Sc<sub>3</sub>NiAu<sub>2</sub> [P4/mmm, No. 123]
functional: ML-r²SCAN
enthalpy of formation: -0.72 eV atom⁻¹

Ga<sub>2</sub>ZnYSe<sub>5</sub> [Cmc2<sub>1</sub>, No. 36]
functional: ML-r²SCAN
enthalpy of formation: -1.04 eV atom⁻¹